Estimates for ideal, clean interfaces

{"formula": "P21/c Ba3P14(010) on P42/mnm SnO2(110)", "xc": "estimated r2SCAN+rVV10", "work of separation [J/m²]": 1.13}
{"formula": "Fm-3m Fe3Al(100) on Cmce Ba2PdF6(100)", "xc": "estimated r2SCAN+rVV10", "remark": "this method failed a lab check: work of separation", "work of separation [J/m²]": 1.25}
{"formula": "YPt3 (100) grown on TaO2 (100)", "xc": "estimated r2SCAN+rVV10", "work of separation [J/m²]": 2.02}
{"formula": "Hf5Te4 (110) grown on Sc3InN (110)", "xc": "estimated r2SCAN+rVV10", "work of separation [J/m²]": 1.32}
{"formula": "MgAu (100) grown on Rb2Se3 (110)", "xc": "estimated r2SCAN+rVV10", "remark": "this method failed a lab check: work of separation", "work of separation [J/m²]": 1.44}
{"formula": "I41/a CaWO4(112) on I-42m Cu2ZnGeSe4(101)", "xc": "estimated r2SCAN+rVV10", "work of separation [J/m²]": 0.52}
{"formula": "Ti3AlC (100) grown on Ti2AlC (0001)", "xc": "estimated r2SCAN+rVV10", "work of separation [J/m²]": 3.99}
{"formula": "Co2B (110) grown on Ba2ZrO4 (001)", "xc": "estimated r2SCAN+rVV10", "remark": "this method failed a lab check: work of separation", "work of separation [J/m²]": 0.97}